Properties predicted by machine learning for known or invented materials (not first-principles results):

tetragonal H2 Hf4 S5 Ti2 (space group I41/acd) by ML-r2SCAN => shear modulus 68 GPa